Surrogate-model predictions

Q: What does surrogate r²SCAN+rVV10 give for Ni3B(010) (Pnma) grown on Zr(10-11) (P6_3/mmc)?
A: The work of separation is 5.1 J/m².

Q: What does surrogate r²SCAN+rVV10 give for I41/a SrZnF4(112) on P-3m1 MgBr2(0001)?
A: The work of separation is 0.24 J/m².

Task: estimate the surrogate r²SCAN+rVV10 result for the TiN(001)/BaF2(110) interface (remark: this method failed a lab check: a work of adhesion's change between two substrates).
Answer: work of separation 0.58 J/m²

Q: What does surrogate r²SCAN+rVV10 give for LaPd3(100) (Pm-3m) grown on Cr(110) (Im-3m)?
A: The work of separation is 3.9 J/m².

Task: estimate the surrogate r²SCAN+rVV10 result for GaSb(111)A (F-43m) grown on CuI(111)A (F-43m).
Answer: work of separation 0.53 J/m²

Task: estimate the surrogate r²SCAN+rVV10 result for the Ni(111)/W5Si3(101) interface (remark: this method has passed no lab check, and failed one on pairs that react).
Answer: work of separation 4.36 J/m²

Task: estimate the surrogate r²SCAN+rVV10 result for Rh(001) on Mo-ended Mo3Si(110) (A15 structure) (remark: this method has passed no lab check, and failed one on pairs that react).
Answer: work of separation 5.58 J/m²

Q: What does surrogate r²SCAN+rVV10 give for W5Si3(100) (I4/mcm) grown on LaOF(101) (P4/nmm) (remark: this method failed a lab check: work of separation)?
A: The work of separation is 1.29 J/m².

Task: estimate the surrogate r²SCAN+rVV10 result for Pm-3m MgPd(110) on P63/mmc Dy(0001).
Answer: work of separation 2.46 J/m²

Task: estimate the surrogate r²SCAN+rVV10 result for TiAl(110) (P4/mmm) grown on PtSn(10-10) (P6_3/mmc).
Answer: work of separation 2.45 J/m²

Task: estimate the surrogate r²SCAN+rVV10 result for I41md NbAs(103) on Pnma HfSi(001).
Answer: work of separation 2.18 J/m²

Q: What does surrogate r²SCAN+rVV10 give for YbIn(110) (Pm-3m) grown on CaSnO3(010) (Pnma) (remark: this method failed a lab check: work of separation)?
A: The work of separation is 2.45 J/m².

Q: What does surrogate r²SCAN+rVV10 give for P-3m1 SrZn2As2(10-11) on P41212 SiO2(100)?
A: The work of separation is 1.74 J/m².

Q: What does surrogate r²SCAN+rVV10 give for InBi(102) (P4/nmm) grown on TbZn(100) (Pm-3m)?
A: The work of separation is 2.01 J/m².

Task: estimate the surrogate r²SCAN+rVV10 result for Pd3S(001) (Cmcm) grown on CaTiO3(001) (Pnma) (remark: this method failed a lab check: work of separation).
Answer: work of separation 1.09 J/m²

Q: What does surrogate r²SCAN+rVV10 give for the Al3Sc(111)/TaB(101) interface (remark: this method has passed no lab check, and failed one on pairs that react)?
A: The work of separation is 3.4 J/m².

Task: estimate the surrogate r²SCAN+rVV10 result for CuSe2(101) (Pnnm) grown on NbRuSb(100) (F-43m) (remark: this method failed a lab check: work of separation).
Answer: work of separation 2.22 J/m²

Q: What does surrogate r²SCAN+rVV10 give for the Pb(001)/BeO(11−20) interface (remark: this method failed a lab check: a work of adhesion's change between two substrates)?
A: The work of separation is 0.35 J/m².

Task: estimate the surrogate r²SCAN+rVV10 result for P63/mmc MnBi(10-10) on F-43m AlSb(100) (remark: this method failed a lab check: work of separation).
Answer: work of separation 1.16 J/m²

Q: What does surrogate r²SCAN+rVV10 give for P42/mnm IrO2(101) on Cmcm TiSi2(001)?
A: The work of separation is 4.11 J/m².

Q: What does surrogate r²SCAN+rVV10 give for F-43m ZnTe(110) on F-43m AlSb(100)?
A: The work of separation is 0.72 J/m².

Q: What does surrogate r²SCAN+rVV10 give for P63/mcm Zr5Ge3(10-10) on Fd-3m LaPt2(100)?
A: The work of separation is 3.18 J/m².

Task: estimate the surrogate r²SCAN+rVV10 result for Cr5B3(112) (I4/mcm) grown on IrGe4(10-10) (P3_121).
Answer: work of separation 4.08 J/m²

Q: What does surrogate r²SCAN+rVV10 give for Ca(111) (Fm-3m) grown on Sc5Si3(0001) (P6_3/mcm)?
A: The work of separation is 1.68 J/m².

Q: What does surrogate r²SCAN+rVV10 give for TaO2(100) (P4_2/mnm) grown on GaPO4(10-10) (P3_121) (remark: this method failed a lab check: work of separation)?
A: The work of separation is 1.37 J/m².

Q: What does surrogate r²SCAN+rVV10 give for LaCuOSe(101) (P4/nmm) grown on RuGa2(111) (Fddd)?
A: The work of separation is 1.13 J/m².

Task: estimate the surrogate r²SCAN+rVV10 result for Mg(0001) (P6_3/mmc) grown on BaGeF6(11-20) (R-3m) (remark: this method failed a lab check: work of separation).
Answer: work of separation 0.41 J/m²

Task: estimate the surrogate r²SCAN+rVV10 result for P63/mmc NbSe2(0001) on Pnma HfSi(001).
Answer: work of separation 1.28 J/m²

Task: estimate the surrogate r²SCAN+rVV10 result for PrHg(100) (Pm-3m) grown on MoN(10-10) (P6_3mc).
Answer: work of separation 3.18 J/m²

Q: What does surrogate r²SCAN+rVV10 give for Ti(10-10) (P6_3/mmc) grown on HoTl(100) (Pm-3m)?
A: The work of separation is 3.12 J/m².

Q: What does surrogate r²SCAN+rVV10 give for Cmcm VB(010) on Pm-3m NbO(110)?
A: The work of separation is 2.59 J/m².

Q: What does surrogate r²SCAN+rVV10 give for Ce(111) on GeO2(110) (rutile structure) (remark: this method failed a lab check: a work of adhesion's change between two substrates)?
A: The work of separation is 2.59 J/m².